crystal; space group; case; theory; result
Ca2GeAl3; Cmmm; -; ML-r2SCAN; interband part of Im ε(ω) at a photon energy of 3 eV 14.8
Zr18GaSn2Pd3; P-4m2; -; ML-r2SCAN; lowest-energy plasmon 16.2 eV
In4Y2S9; Cmc2_1, #36; -; ML-r2SCAN+rVV10; calculated density 4.23 g/cm³
Ni2GaSbO6; R3, #146; -; ML-HSE06; predicted direct band gap 3.38 eV
NaCeTe2; R-3m; -; ML-r2SCAN; ⟨ħω_LO⟩ 20.3 meV
LiAl4O5(OH)3; Pm; -; ML-r2SCAN with spin–orbit coupling; spin-splitting energy ΔE (CB) 0.0 meV
ScYS3; P3; at 300 K; ML-r2SCAN+rVV10; frequency ω at which the normalized cumulative κ_L reaches 90% 144 cm⁻¹
Fr2Sn(NH2)6; P-3, #147; -; ML-r2SCAN+rVV10 and r2SCAN; position of the strongest infrared absorption band 674 cm⁻¹
Cu4O(SO3)3; P-1, #2; -; ML-r2SCAN shifted to the HSE06 gap; optical birefringence (λ → ∞) 0.188
MgZn2F8; Pmna, #53; -; ML-r2SCAN+U; calculated density 3.80 g/cm³
Rb2SnI4; P2_12_12, #18; -; ML-r2SCAN+rVV10; predicted smallest direct gap including spin–orbit coupling (SOC) 2.27 eV
LaMnRh2; Fm-3m; -; ML-r2SCAN; calculated density 9.2 g/cm³